# Values estimated by a neural network for possibly hypothetical materials

Compound; Space group; Functional; Remark; Result
Sr2Te8Zr5; P4/mmm; ML-r2SCAN+rVV10; -; bulk modulus 59 GPa
amorphous Hf94Te6 oxide; -; ML-r2SCAN with HSE06's shift; "a learned potential made the glass; this method failed a lab check"; predicted Tauc gap 4.83 eV